Estimates, from a fitted model

CeFFeO6Si2: ML-estimated E_g = 2.91 eV
Exercise 4. Use the fact that the ML-estimated band gap of Te0.01Se0.99 is 1.8 eV.
Hint: C8Ce15O25 has an ML-estimated bandgap of 2.44 eV.
RT ML-estimated energy gap of Al2S0.4Se2.6: 2.98 eV
Specification: ML-estimated band gap of BO11Se2Ta3, 3.45 eV
The ML-estimated band gap exhibited by Hg0.05Pd0.95O is 0.49 electronvolts.
Bear in mind that Ta2Zn0.5Ca0.5O6 has an ML-estimated band gap of 4.37 eV.
Al0.74Ga0.26As0.56Sb0.44 is described by an ML-estimated fundamental gap of 1.50 eV.